Q: What does ML-r²SCAN+U and HSE06 give for ZnV3O8 [P21/m]?
A: The static permittivity is 17.3.

Q: What does ML-r²SCAN+U and HSE06 give for Co(TiO)2(PO4)2 [P21/c]?
A: The static permittivity is 11.3.

Task: estimate the ML-r²SCAN and r²SCAN+rVV10 result for H3N [#198].
Answer: static permittivity 3.88

Task: estimate the ML-r2SCAN meta-GGA result for FeMg2GaO6 [Cm].
Answer: static permittivity 15.3

Task: estimate the ML-r²SCAN+U and HSE06 result for CaMoNiO6Sr [#7].
Answer: static permittivity 20.8

Task: estimate the ML-PBE0 result for O3ZnZr [#62].
Answer: static permittivity 44.0

Q: What does ML-r2SCAN meta-GGA give for PbTiO4 [P21/c]?
A: The static permittivity is 57.8.

Q: What does ML-r2SCAN meta-GGA give for AuCs4Ge4Pd2Te3 [#28]?
A: The static permittivity is 12.0.

Task: estimate the ML-r2SCAN meta-GGA result for F30SSr7Y6 [#148].
Answer: static permittivity 10.8

Task: estimate the ML-r²SCAN and r²SCAN+rVV10 result for AcCdCsTe3 [#63].
Answer: static permittivity 10.8

Task: estimate the ML-PBEsol+U result for Sr3Ca6InRh2Au3O18 [C2/c].
Answer: static permittivity 15.5

Q: What does ML-GGA-PBEsol give for Hf7O16Sn [#119]?
A: The static permittivity is 61.0.

Q: What does ML-r²SCAN and r²SCAN+rVV10 give for AsIn3S3 [#31]?
A: The static permittivity is 11.6.

Task: estimate the ML-r²SCAN and HSE06 result for Co3Li5Ni2O10 [#62].
Answer: static permittivity 12.6

Q: What does ML-r2SCAN meta-GGA give for CuLuS3Sr [#63]?
A: The static permittivity is 14.4.

Task: estimate the ML-r²SCAN and PBEsol+U result for HfS8V4 [#194].
Answer: static permittivity 21.7

Q: What does ML-r2SCAN meta-GGA give for MgZrN2 [I-42d]?
A: The static permittivity is 11.3.

Task: estimate the ML-r²SCAN and r²SCAN+rVV10 result for As3Ga2In [#9].
Answer: static permittivity 14.6

Q: What does ML-PBEsol+U give for Ag2AlO4Sc [#10]?
A: The static permittivity is 12.1.

Task: estimate the ML-r2SCAN meta-GGA result for Ca3CdNb2O9 [#164].
Answer: static permittivity 68

Task: estimate the ML-r²SCAN+U, with HSE06's ε∞ result for ClMoO4Tm [#12].
Answer: static permittivity 8.9

Q: What does ML-r2SCAN meta-GGA give for CaO8TiV2 [#12]?
A: The static permittivity is 21.3.

Q: What does ML-r²SCAN+U and HSE06 give for MnNb7Ni12O33W [#102]?
A: The static permittivity is 21.0.

Q: What does ML-r2SCAN meta-GGA give for MgZrNi2Bi2 [I-42d]?
A: The static permittivity is 29.5.